Estimates, from a fitted model

# ML-estimated in-plane lattice constant [Å]; ML-estimated bulk modulus [GPa]; ML-estimated Young's modulus [GPa]; ML-estimated ΔH_f [eV/atom]
Be₂F₇LiRb₂ (space group P4̄2₁m), 7.67, 29.5, 36.4, -3.4
Ba₂AgClO₆ (space group Fm3̄m), 7.48, 72, 60, -1.5
BaCo₂N₀.₇P₁.₃ (space group I4/mmm), 3.747, 90, 143, -0.75
Ca₆MnAs₅ (space group P6₃/mcm), 9.77, 52, 75, -1.2
Al₂FeS₄ (space group Fd3̄m), 10.19, 85, 98, -1.1
LiCr₀.₃₄Mn₁.₆₆O₄ (space group Fd3̄m), 8.49, 124, 119, -2.1